Estimates for ideal, clean interfaces

film of SrMg(111) on La<sub>2</sub>GeI<sub>2</sub>(0001) | surrogate r2SCAN+rVV10 (remark: this method failed a lab check: work of separation) | work of separation W<sub>sep</sub>: 0.56 J m⁻²